Learned estimates of DFT results

[ML-hybrid DFT (HSE06)] ErNiAl4Ge2 (space group R-3m, no. 166) (remark: 4f levels left out): predicted band gap = 0.00 eV
[ML-hybrid DFT (HSE06)] S12H8B2I2 (space group C2/m): predicted band gap = 3.03 eV
[ML-hybrid DFT (HSE06)] RbNaSO4 (space group P31c, no. 159): predicted band gap = 6.80 eV
[ML-G0W0 with spin-orbit coupling] La2BeCd3S4O3 (space group Pc, no. 7): predicted band gap = 3.34 eV
[ML-hybrid DFT (HSE06)] CoWN2 (space group P63mc, no. 186): predicted band gap = 0.07 eV
[ML-hybrid DFT (HSE06)] Ra3CaTe4 (space group Pm, no. 6): predicted band gap = 2.38 eV
[ML-hybrid DFT (HSE06)] C3H9ClOPdS (space group P21/c, no. 14): predicted band gap = 3.86 eV
[ML-hybrid DFT (HSE06)] FrBe4As3 (space group P4/mmm, no. 123): predicted band gap = 1.12 eV
[ML-hybrid DFT (HSE06)] Tb2Mg4Al9Pd2 (space group P4/mmm) (remark: 4f levels left out): predicted band gap = 0.00 eV
[ML-hybrid DFT (HSE06)] MgBe2InN3 (space group R3m, no. 160): predicted band gap = 2.42 eV
[ML-hybrid DFT (HSE06)] Nb4SnSbTe3Se8 (space group P-3, no. 147): predicted band gap = 0.00 eV
[ML-hybrid DFT (HSE06)] BaRe4Mo2O7 (space group P1, no. 1): predicted band gap = 0.34 eV
[ML-hybrid DFT (HSE06)] LaAu6Zn2 (space group P-4m2): predicted band gap = 0.00 eV
[ML-G0W0 with spin-orbit coupling] HfTa7V7WO40 (space group Cm, no. 8): predicted band gap = 4.15 eV
[ML-hybrid DFT (HSE06)] La4Al (space group C2/m, no. 12): predicted band gap = 0.00 eV
[ML-HSEsol] AgMg26S26At (space group R3m, no. 160): predicted band gap = 3.19 eV